Output of a DFT surrogate for known or invented materials (not calculations):

When AlGaYbSe2S2 (space group P4) is calculated with ML-HSE06, the predicted band gap with spin-orbit coupling is 1.82 eV.
When Mn3K (space group P63/mmc) is calculated with ML-r²SCAN, the predicted band gap with spin-orbit coupling is 0.01 eV.
When InGa3Sb2Mo2Pd9 (space group P3m1) is calculated with ML-r²SCAN, the predicted band gap with spin-orbit coupling is 0.00 eV.
When Ge3Sb2O9 (space group P63/m) is calculated with ML-r²SCAN, the predicted band gap with spin-orbit coupling is 3.75 eV.
We ran ML-r²SCAN on Sc4CaSrS6 (space group C2/m) and found that its predicted band gap with spin-orbit coupling is 0.00 eV.
When InScI3Br (space group P21/c) is calculated with ML-HSE06, the predicted band gap with spin-orbit coupling is 2.21 eV.
We ran ML-r²SCAN on Mo5Fe5Al2 (space group Pnma) and found that its predicted band gap with spin-orbit coupling is 0.00 eV.
We ran ML-HSE06 on Al16LuBa7O32 (space group P1) and found that its predicted band gap with spin-orbit coupling is 1.07 eV.